A fitted model's guesses for known or invented materials (not simulated directly).

With ML-r2SCAN meta-GGA, we obtain for triclinic Bi6MgO4(VO4)4 (space group P-1, triclinic) a heat of formation of -2.04 eV/atom.
Calculations on orthorhombic Cr2Mn2Ir3Pt (space group Pmmm, orthorhombic) with ML-r2SCAN meta-GGA yield a heat of formation of -0.38 eV/atom.
With ML-r2SCAN meta-GGA, we obtain for Y6AlS3 (space group P21/m) a heat of formation of -1.40 eV/atom.
With ML-r2SCAN+rVV10, we obtain for trigonal CsCaSiTe3 (space group P-31m, trigonal) a heat of formation of -1.12 eV/atom.
Calculations on tetragonal Ta4Ru5Ga (space group P4/mmm, tetragonal) with ML-r2SCAN meta-GGA yield a heat of formation of -0.40 eV/atom.
Calculations on hexagonal Nb4CoSiC2 (space group P-6m2, hexagonal) with ML-r2SCAN meta-GGA yield a heat of formation of -0.47 eV/atom.
Calculations on trigonal Hf3ZrB2S2 (space group P3m1, trigonal) with ML-r2SCAN meta-GGA yield a heat of formation of -1.33 eV/atom.
Calculations on La3Pd2Cu2Ga4 (space group Immm) with ML-r2SCAN meta-GGA yield a heat of formation of -0.67 eV/atom.